Machine-learning estimates, not calculations

ML-HSE gives the complex formed by a Li interstitial and a Na interstitial (Li(i)–Na(i)) in θ-alumina (space group C2/m) a binding energy (positive if they attract) (Li_i(-1) + Na_i(+1) → Li_i–Na_i(0)) of 1.4 eV.